Machine-learning estimates, not calculations

When monoclinic CuAl(10-1) grown on trigonal AlPO<sub>4</sub>(0001) is calculated with ML-predicted r²SCAN+rVV10 (remark: this method failed a lab check: work of separation), the work of separation is 1.69 J/m². We ran ML-predicted r²SCAN+rVV10 on β-W(110) grown on hexagonal Nb<sub>3</sub>Se<sub>4</sub>(10-10) and found that its work of separation is 2.76 J/m².